Output of a DFT surrogate for real and hypothetical materials.

formula & symmetry & system & method & remark & result \\
\hline
LaAg2BiS4 & P-3m1 & (11-20) surface & ML-r2SCAN+rVV10 & - & surface energy 0.57 J/m² \\
interface of KTaO$_{3}$ with NaSbO$_{3}$ on a (001) SrTiO$_{3}$ substrate & - & - & an ML model of a dielectric-dependent hybrid+SOC & this method failed a lab check & hole barrier from the first layer into the second 0.53 eV \\
Ni$_{8}$ZrLaB$_{2}$ & P6/mmm, #191 & - & ML-r2SCAN & - & bulk modulus 181 GPa \\
Cs2Rb2PdSe2Cl2 & Cmmm & - & ML-rev-vdW-DF2 & - & estimated band gap 0.75 eV \\
Mn2Mo2Pb9S3O23 & P-1 & - & ML-r2SCAN+rVV10 & - & electron effective mass 3.3 electron masses \\
Ni$_{3}$MnHfSc & R3m, #160 & (10$\bar{1}$1) face & ML-r2SCAN & - & adsorption energy of H by r2SCAN -0.98 eV \\
a-Ga$_{21}$Sb$_{15}$Te$_{7}$Se$_{57}$ (at.%) & - & - & ML-r2SCAN+rVV10 & a learned potential made the glass & density 4.97 g/cm³ \\
CoTiTaO6 & C2/m & - & ML-r2SCAN+U & - & formation energy -2.63 eV per atom \\
LiGeTe$_{2}$ & I4$_{1}$/a, #88 & - & ML-r2SCAN+D4 & - & mean lattice thermal conductivity with one isotope of each element at 300 K by the Boltzmann equation in r2SCAN 0.63 W/(m K) \\
amorphous Si33Al30B20Te17 oxide & - & - & ML-r2SCAN+rVV10 & a learned potential made the glass & Young's modulus 58 GPa \\
BaZr0.5Sn0.5O3/LaYO3 on BaSnO3(001) & - & - & an ML model of a dielectric-dependent hybrid+SOC & this method failed a lab check & hole barrier from the first layer into the second -0.44 eV \\
Zr$_2$TiIr$_3$BiSb$_2$ & I$\bar{4}$m2 & temperature: 300 & ML-r2SCAN & - & mean lattice thermal conductivity with one isotope of each element at 300 K by the Boltzmann equation in r2SCAN 11.5 W/(m K) \\
K$_{2}$CsSiF$_{7}$ & P4/mbm, #127 & - & ML-r2SCAN+rVV10 & - & electron effective mass 0.54 electron masses \\
KTiHgO4 & Pm & - & ML-r2SCAN and HSE06 & - & electronic permittivity 3.83 \\
SnCdCoF6 & C2/c & - & ML-r2SCAN+U & - & formation energy -2.35 eV per atom \\
a-Si$_{26}$C$_{71}$O$_{3}$ (at.%, mass density 2.133 g cm⁻³) & - & - & ML-r2SCAN+rVV10 & a learned potential made the glass & Young's modulus 158 GPa \\